Estimated by a model fitted to DFT

At the ML-estimated r2SCAN level, interstitial germanium (Ge$_\text{i}$) diffusion in β-trisilicon tetranitride (P6$_3$/m, No. 176) (q=+1) shows a migration barrier of 0.17 eV.